Compound; Space group; Method; Remark; Result
TaAs(001) on top of AgScSe2(10-10); -; ML-r²SCAN+rVV10 with HSE06 band edges; this method failed a lab check; Ec − EF at the interface 0.62 eV
Ta6Te5; P31; ML-DFT (r2SCAN); -; plasma frequency ωp 1.25 eV
Hg0.1875Cd0.25Mg0.5625Te/Mg0.6875Hg0.3125Se heterojunction, (001) orientation, at the in-plane lattice constant of MgTe; -; ML-HSE06 + SOC; this method failed a lab check; conduction-band offset (Hg0.3125Mg0.6875Se minus Hg0.1875Cd0.25Mg0.5625Te) -0.68 eV
BaRuSbO6; P312; ML-r²SCAN+U; -; hole eff. mass 6.3 m_0
Rh2Ge on CdS(10-10); -; ML-DFT (r2SCAN); -; energy per unit interface area 1.03 J/m²
Ca2Co3Ge5; #15; ML-DFT (r2SCAN); -; estimated energy band gap 0.00 eV
SbTa gate on amorphous HfO2, interfacial oxygen 7 nm⁻²; -; ML-DFT (r2SCAN); "a learned potential made the glass; this method failed a lab check"; effective workfunction Φ_eff 4.65 eV
PdTi2O5; #63; ML-PBEsol+U; -; electronic dielectric constant 7.48